Crystal  Space group  System  Theory  Energy of filled surface states above the top of the valence band [eV]
Rb2Pt(SN)4  Imma  (001) surface  ML-DFT-r2SCAN  0.19
La6TeO12(21-34) surface  R-3  -  ML-DFT-r2SCAN  0.6
CaAl2Se4(201) surface  Pnma  -  ML-DFT-r2SCAN  0.49
NbMoTcS6  P63/m  (0001) surface  ML-r2SCAN+rVV10  0.16
FeNbO2F4(11-22) surface  P3m1  -  ML-r2SCAN+U  0.8
Ga2SiO5(110) surface  Pnnm  -  ML-DFT-r2SCAN  1.7
Rb3PSe4(010) surface  Pmn21  -  ML-DFT-r2SCAN  0.17
LiSbS2  R-3  (21-31) surface  ML-DFT-r2SCAN  0.24